Properties predicted by machine learning for materials that may not exist (not simulated directly)

SrNiF6 (11-20) (R-3m)/OsSi (100) (P213) junction | ML-r2SCAN+rVV10 with HSE06 band edges | valence offset (film less substrate) -3.3 eV
interface of Al0.1875Ga0.8125As with In0.125Ga0.875As on AlP0.375Sb0.625(001) | ML-HSE06+SOC (remark: this method failed a lab check) | hole barrier from the first layer into the second -0.1 eV
Sc4MgAl3 (I4/mmm), (110) surface | ML-r2SCAN+rVV10 | surface energy 1.6 J/m2
amorphous HfO2–V3Ta interface | ML-r2SCAN meta-GGA (remark: a learned potential made the glass) | unrelaxed work of separation 3.6 J/m²